Learned estimates of DFT results for possibly hypothetical materials (not simulated directly):

Within ML-r²SCAN+rVV10 with HSE06 band edges, the cubic SrS(100)/tetragonal SnO2(100) interface, coincidence cell 4 is found to have a valence band lineup (film measured from the substrate) of 2.53 eV.